Estimated by a model fitted to DFT

surrogate r2SCAN+rVV10 predicts that the tetragonal HgCdTe2(112) [zincblende (110)]/cubic CeO2(111) interface has a separation work of 0.33 J/m2. surrogate r2SCAN+rVV10 predicts that the tetragonal Mo2B(211)/tetragonal CuAu(110) interface has a separation work of 3.36 J/m2. surrogate r2SCAN+rVV10 predicts that the rhombohedral Sr2NI(0001)/orthorhombic Sr2PdO3(001) interface has a separation work of 0.26 J/m2. surrogate r2SCAN+rVV10 gives the cubic BaMoO3(100)/hexagonal PtSb(10-11) interface a separation work of 1.49 J/m2. surrogate r2SCAN+rVV10 predicts that P42/mnm V8N(100) on Fm-3m BaF2(110) (remark: this method failed a lab check: work of separation) has a separation work of 1.15 J/m2. surrogate r2SCAN+rVV10 gives the orthorhombic BiTi8O7(010)/monoclinic Te2O5(100) interface (remark: this method failed a lab check: work of separation) a separation work of 3.03 J/m2. surrogate r2SCAN+rVV10 predicts that the SnSe(100) [Pnma]/rhombohedral Bi2Se3(0001) interface has a separation work of 0.29 J/m2. surrogate r2SCAN+rVV10 predicts that P-62m TaN(11-20) on I-42d CdSnAs2(110) (remark: this method failed a lab check: work of separation) has a separation work of 0.73 J/m2. surrogate r2SCAN+rVV10 predicts that the tetragonal Hf2Ge(112)/cubic LiBr(100) interface (remark: this method failed a lab check: work of separation) has a separation work of 0.63 J/m2. surrogate r2SCAN+rVV10 gives the cubic VFeSb(100)/tetragonal PbTiO3(100) interface a separation work of 1.65 J/m2. surrogate r2SCAN+rVV10 gives the trigonal CaMg2As2(0001)/cubic PbSe(111) interface a separation work of 0.78 J/m2. surrogate r2SCAN+rVV10 gives the cubic Cr(111)/cubic Pb(111) interface a separation work of 2.19 J/m2.